formula  symmetry  method  coefficient α of the SOC-induced valence-band spin splitting [eV Å]
In$_{2}$Cu$_{3}$F$_{8}$  C2/c  ML-r2SCAN + SOC  0.000
Ca$_{2}$NAt  R-3m  ML-r2SCAN + SOC  0.000
Ba$_{4}$Hf$_{3}$IrN$_{2}$O$_{17}$  P-1  ML-r2SCAN + SOC  0.000
NaAsH2  C2/c  ML-r2SCAN + SOC  0.000